However they are worded, all statements below give machine-learned estimates of the named method's results, not calculations or measurements. Some random noise has been added.

Method: surrogate r2SCAN meta-GGA; property: bulk-to-interface segregation energy; structure: interstitial Mn placed at the Sc (hcp)-on-Ge (111) interface (remark: an idealized interface); value: -2.8 eV.
[surrogate r2SCAN+rVV10] The relaxed adhesion energy (work per area to split the interface, minimized over which surface keeps the impurity) for Nb (110) in contact with MgO (001) (rock salt type) across an interface containing O at 1/4 monolayer coverage (remark: this method failed a lab check: a work of adhesion's change between two substrates) is about 0.9 J/m^2.
Next is a complex of silicon replacing oxygen and phosphorus replacing oxygen in cubic scandia (#206), where surrogate HSE06 hybrid DFT puts the pairing energy (neutral pair from neutral constituents, positive if bound) at 2.0 eV.
Surrogate HSE06 hybrid DFT Eb for neutral pair from neutral constituents (positive means attraction) for nickel on a lattice site paired with gold on a lattice site (Ni_Ge–Au_Ge) in α-Ge: about 0.2 eV.
Next is Re (0001) on WO3 (010) (monoclinic tungsten trioxide type) with 8.1 Cl atoms per square nanometre between them (remark: not checked against measurements), where surrogate r2SCAN meta-GGA puts the relaxed work of separation at 0.1 J/m^2.
With the surrogate HSE06 hybrid DFT functional, the binding energy E$_b$ (positive means attraction) for neutral defects for the $\mathrm{Si_{As}}$–$\mathrm{Ge_{Al}}$ complex in zincblende aluminum arsenide (F$\bar{4}$3m, #216) works out to about 2.5 eV.
Applied to an Al_{Si}-Cu_{Zr} pair in zircon (ZrSiO4), surrogate HSE06 hybrid DFT gives the pairing energy (neutral pair from neutral constituents, isolated defects minus complex) as 0.1 eV.
The table lists the surrogate r2SCAN meta-GGA segregation energy per dopant atom for a substitutional Bi atom at an interface site in the K/Si (111) stack (remark: an idealized interface) as about -2.1 eV.
At the surrogate HSE06 hybrid DFT level, the binding energy of the complex (neutral defects, isolated defects minus complex) for a P–Ti defect pair (PSi–TiSi) in diamond cubic Si (No. 227) is about 1.4 eV.
In surrogate HSE06 hybrid DFT, the binding energy (positive if they attract) (between neutral defects) associated with W on Ge's site next to interstitial Ni in diamond-cubic Ge (Fd-3m) is 1.2 eV.
The bulk-to-interface transfer energy (dopant energy at the best interface site minus that in the semiconductor) that surrogate r2SCAN meta-GGA assigns to a single Sn atom replacing Ge at the buried interface of Hf2Si-covered Ge (001) (remark: an idealized interface) is -0.39 eV.
The binding energy (positive if they attract) (between neutral defects) for a defect pair of the O vacancy and a substitutional Be impurity at the Sr site in tetragonal strontium titanate (#140), according to surrogate HSE06 hybrid DFT, is about 0.72 eV.
The entry for the complex formed by Ca-site Mn and Ca-site W in cubic CaF2 (calcium fluoride) (Fm-3m, #225) records the surrogate HSE06 hybrid DFT binding energy (neutral pair from neutral constituents, positive means attraction) as 0.7 eV.
Here the relaxed work of separation (cost per unit area of detaching the film, with the impurity on the more favourable face) for a layer of Al (111) on a substrate of B-terminated AlB2 (0001) (aluminium diboride type) with 9.7 atoms of F per square nanometre sandwiched between them (remark: not checked against measurements) is given by surrogate r2SCAN meta-GGA as 1.95 J/m^2.
Within the surrogate HSE06 hybrid DFT approximation, the binding energy (energy released on pairing) for neutral pair from neutral constituents for the Mo_i–Sc_Si complex in Si takes the value 1.8 eV.
The surrogate r2SCAN+rVV10 value of the relaxed adhesion energy (work per area to split the interface, minimized over which surface keeps the impurity) for the Ag (111)/N-terminated Ta2N (11-21) (ε-Fe2N type) interface with Zr at 6.9 atoms per nm² (remark: this method has passed no lab check, and failed one on pairs that react) is about 2.5 J/m^2.
